Estimates from a network trained on simulations for known or invented materials:

| crystal | functional | remark | result |
|---|---|---|---|
| orthorhombic beryllium silicon nitride (010) grown on rhombohedral RbDyS₂(101̄4) | ML-r2SCAN+rVV10 with HSE06 band edges | 4f levels left out | VBO (BeSiN₂ relative to RbDyS₂) -0.8 eV |
| cubic sodium chloride (100) grown on tetragonal tin dioxide (110) | ML-r2SCAN+rVV10 with HSE06 band edges | - | VBO (NaCl relative to SnO₂) 0.0 eV |
| rhombohedral RbNdSe₂(101̄4) grown on cubic aluminum phosphide (110) | ML-r2SCAN+rVV10 with HSE06 band edges | 4f levels left out | VBO (RbNdSe₂ relative to AlP) 0.1 eV |
| P-3m1 Mg3Sb2(10-11) on R-3m KErS2(0001) | ML-r2SCAN+rVV10 with HSE06 band edges | 4f levels left out | VBO (Mg₃Sb₂ relative to KErS₂) 1.4 eV |
| cubic thulium oxide (110) grown on orthorhombic BaSiN₂(010) | ML-r2SCAN+rVV10 with HSE06 band edges | 4f levels left out | VBO (Tm₂O₃ relative to BaSiN₂) -2.6 eV |
| silica(101) (P4₁2₁2) grown on orthorhombic dicalcium germanide (100) | ML-r2SCAN+rVV10 with HSE06 band edges | - | VBO (SiO₂ relative to Ca₂Ge) -5.2 eV |
| cubic calcium fluoride (110) grown on orthorhombic Gd₃GaO₆(110) | ML-r2SCAN+rVV10 with HSE06 band edges | 4f levels left out | VBO (CaF₂ relative to Gd₃GaO₆) -3.0 eV |
| hexagonal gallium nitride (112̄0) grown on cubic silver chloride (100) | ML-r2SCAN+rVV10 with HSE06 band edges | - | VBO (GaN relative to AgCl) 0.3 eV |
| monoclinic Lu₂WO₆(001) grown on cubic indium oxide (110) | ML-r2SCAN+rVV10 with HSE06 band edges | - | VBO (Lu₂WO₆ relative to In₂O₃) -0.3 eV |
| Pbcn MgNb2O6(100) on Fm-3m SnF3(100) | ML-r2SCAN+rVV10 with HSE06 band edges | - | VBO (MgNb₂O₆ relative to SnF₃) -0.7 eV |
| cubic magnesium oxide (100) grown on cubic calcium fluoride (111) | ML-r2SCAN+rVV10 with HSE06 band edges | - | VBO (MgO relative to CaF₂) 3.5 eV |
| hexagonal CaAgAs(101̄0) grown on tetragonal tin dioxide (100) | ML-r2SCAN+rVV10 with HSE06 band edges | - | VBO (CaAgAs relative to SnO₂) 3.7 eV |